# Surrogate-model predictions for possibly hypothetical materials (not first-principles results)

## crystalline Nb3Zr/a-HfO2 gate stack, with 7 interfacial O atoms per nm²
ML-DFT (r2SCAN) results
remark: a learned potential made the glass; this method failed a lab check
EWF: 3.75 eV